The numbers that follow are not calculations or measurements: all are machine-learned estimates of what the specified method would give. Some random noise has been added.

In the case of the Cu–Fe complex (Cu_Si–Fe_i) in diamond cubic elemental silicon, the binding energy (positive if they attract) (between neutral defects) from surrogate hybrid DFT (HSE06) is 1.6 eV.
The solute segregation energy (energy with the dopant at its preferred interface site less that with it in the semiconductor) that surrogate DFT (r2SCAN) assigns to an interstitial platinum atom placed at the a-Al0.6Si0.4O1.7-on-Si (001) interface (remark: an idealized interface; a learned potential made the glass) is -0.4 eV.
For TiN (001) on Mo2C (111) with hydrogen impurities at 1.2e15 cm⁻² trapped beneath the film (remark: this method has passed no lab check, and failed one on pairs that react), the surrogate r²SCAN+rVV10 relaxed adhesion energy (work per area to split the interface, minimized over which surface keeps the impurity) is 1.6 J/m2.
Surrogate DFT (r2SCAN) interfacial dopant segregation energy for tellurium occupying one Ge site placed at the YGa6-on-Ge (001) interface (remark: an idealized interface): -1.0 eV.
Our surrogate DFT (r2SCAN) estimate of the separation energy per unit area (after relaxation, impurity kept on the side that minimizes the energy) for Tl (0001) deposited over 7.0 carbon atoms per square nanometre on Ti-terminated Ti2AlN (0001) (remark: not checked against measurements) is 1.3 J/m2.
Method: surrogate DFT (r2SCAN); property: interfacial work of separation (both surfaces relaxed, impurity retained by the one that binds it more strongly); structure: WB (112) coated with Au (111), with boron at an areal density of 13.8 nm^-2 at the boundary (remark: not checked against measurements); value: about 1.3 J/m2.
Surrogate DFT (r2SCAN) puts the interfacial segregation energy for antimony on a host lattice site at the Si (111) face beneath a layer of V3Ge (remark: an idealized interface) at -0.2 eV.
Entry for Zr on C's site next to interstitial O in C (Fd-3m): surrogate hybrid DFT (HSE06) association energy (energy released on pairing) for neutral defects = 3.0 eV.
Within the surrogate hybrid DFT (HSE06) approximation, the binding energy (positive if they attract) (between neutral defects) for the Bi_Si-Ca_Si associate in zinc-blende SiGe (No. 216, chemically ordered alloy) takes the value 1.4 eV.
According to surrogate DFT (r2SCAN), the segregation energy (best interface site versus semiconductor bulk, negative values favour pile-up) for the Be_Ge substitutional defect at the interface of Ge (001) with an overlayer of FeGe (remark: an idealized interface) equals -1.1 eV.
Surrogate hybrid DFT (HSE06) puts the binding energy of the added interstitial for Si containing the platinum interstitial attached to a vacant site bordered by one Bi in substitutional positions (remark: all defects neutral) at about 3.8 eV.
